Rough figures, taken from calculations and perturbed at random.

Density functional theory with approximate DFT (r2SCAN) puts the energy of the lowest-lying structure found with net charge +2 and pair distance 4.71 Å, referenced to the closest pair for As on Ge's site next to Bi on Ge's site in diamond-cubic Ge (Fd-3m) at -0.10 eV.
Approximate hybrid DFT (HSE06) predicts the highest transition state energy for dopant hopping for diffusion of the Ga_B-Va_B complex in zincblende BN (F-43m, q=-3) to be 0.7 eV.
When the Cu interstitial at the interface between Ge and the Si(110) substrate (1.59·10¹⁴ at./cm²) (remark: another sort of site lies lower) is treated with approximate hybrid DFT (HSE06), the segregation energy from bulk Si is about 0.1 eV.
Q: What is the approximate hybrid DFT (HSE06) charge-state transition level (0/-) referenced to the VBM for the (Si_In + Va_In) complex in ZB InP (remark: Si_In–v_In can rearrange into a lower defect)? A: about 0.91 eV.
For the Sb-for-Si substitution in layer 1 of a-Ti0.50(Si,Ge)0.50/Si0.5Ge0.5 interface sample 11 (site 1, NN: 2 Ge + 2 Si), the ΔE_seg (bulk reference) at the approximate HSE06 with spin–orbit coupling level of theory is -1.02 eV.
For interstitial La (La_i) diffusion in ordered crystalline InGaZnO4 (P2/m, q=+3) (remark: In r2SCAN another form that isn't compact lies up to 0.5 eV below the one that the barrier counts from), the E_mig along [0 1 0] expected from approximate hybrid DFT (HSE06) is 2.58 eV.
Note on the AlAs1−xSbx (x = 0.125)–InxAl1−xAs (x = 0.125) heterointerface on GaP0.5625Sb0.4375(001): CBO (In0.125Al0.875As relative to AlAs0.875Sb0.125) with approximate HSE06 with spin–orbit coupling is 0.14 eV.
The CBO (SrCl2 relative to SrN6) obtained with approximate r2SCAN+rVV10 with HSE06 band edges for Fm-3m SrCl2(110) on Fddd SrN6(011) is about 0.48 eV.
Note on the Al0.25Ga0.75As/GaAs(001) heterojunction with an interfacial H interstitial (1.56·10¹⁴ at./cm²): segregation energy E_seg from the GaAs interior with approximate DFT (r2SCAN) is -0.2 eV.
The approximate DFT (r2SCAN) number for the impurity energy difference (In0.5Ga0.5P bulk minus GaAs bulk) of Te in place of As or P at the interface of In0.5Ga0.5P on GaAs(001) (1.56×10¹⁴ per cm²) is 0.0 eV.
System: the (B_C + H_i) complex in 3C-SiC; functional: approximate hybrid DFT (HSE06); pair binding energy for Fermi energy at mid-gap (energy cost of separating the pair): 1.75 eV.
Turning to a-Be0.8Ti0.2O1.2/1L MoS2 (remark: a learned potential made the glass; this method failed its lab check), the approximate r2SCAN with hybrid band edges hole tunneling barrier amounts to 2.24 eV.
Approximate hybrid DFT (HSE06) | diffusion of the Al_Si-Va_Si complex in 3C-SiC (F-43m, q=-2, unpaired electrons: 3) (remark: The lowest form has the vacancy as far from the guest as the definition allows, so they may repel, and be kept together only by the definition; If the spin changes on the way, to 1 unpaired electrons, the barrier in r2SCAN could be as low as 3.68 eV; If the spin changes on the way, to 1 unpaired electrons, the barrier in HSE06 could be as low as 3.61 eV) | highest transition state energy for dopant hopping | 2.72 eV
Q: What is the approximate PBE0 pair binding energy for Zr_Hf (q = 0) + Li_i (q = -1) → (Zr_Hf–Li_i) (q = -1) (energy cost of separating the pair) for the (Zr_Hf + Li_i) complex in baddeleyite-type HfO2 (remark: some electrons of Zr_Hf–Li_i(-1) may be the host's own; some electrons of Li_i(-1) may be the host's own)? A: 0.52 eV.
In the case of the (O_N + Va_N) complex in beta-Si3N4 (remark: O_N–v_N(-2) has rearranged away from the named sites; the host may rearrange around O_N–v_N(-3)), the charge-state transition level (2-/3-) referenced to the VBM from approximate PBE0 is 5.96 eV.
Turning to the (Y_Al + Zr_Al) complex in alpha-Al2O3 (R-3c), the approximate DFT (r2SCAN) energy of the lowest-lying structure found with net charge +1 and pair distance 3.85 Å, referenced to the closest pair amounts to 0.7 eV.
In this work, the CBO (AlAs0.5625P0.4375 relative to In0.3125Al0.6875P) for the InxAl1−xP (x = 0.3125)–AlAs1−xPx (x = 0.4375) heterointerface on GaAs(001) at the approximate HSE06 with spin–orbit coupling level is 0.0 eV.
System: In migration by the vacancy mechanism in CdTe (F-43m, zinc-blende, on Cd's site, paired with a vacancy of Cd, charge -1); functional: approximate DFT (r2SCAN); highest transition state energy for dopant hopping: about 1.4 eV.
